Bi (elemental bismuth) [R-3m, #166], dilute Mn solute / ML-r²SCAN+rVV10 / heat of solution with respect to the pure elemental solute 1.04 eV
amorphous Ge0.14Sb0.04Se0.39S0.43 / ML-r²SCAN with HSE06's shift (remark: a learned potential made the glass; this method failed a lab check) / predicted optical band gap E_g from the Tauc plot 1.88 eV
Ti6AlSb [Pm-3] / ML-r2SCAN / modulus of rigidity (G) 53 GPa
amorphous GaScOxNy (Ga:Sc = 97:3, O:N = 72:28) / ML-HSE06 (remark: a learned potential made the glass) / predicted bandgap with tail states 3.23 eV
amorphous Si62B22P16 oxide / ML-r²SCAN+rVV10 (remark: a learned potential made the glass) / Young's modulus 52.0 GPa
HgZn2S3 [Cc], (010) surface / ML-r2SCAN / ionisation energy 6.18 eV
amorphous Al63Ca31Si6 oxynitride with 17% N / ML-r²SCAN+rVV10 (remark: a learned potential made the glass) / Young's modulus 117 GPa
CuS (copper(II) sulphide) [P-3m1, #164] / ML-r2SCAN / modulus of rigidity (G) 18.4 GPa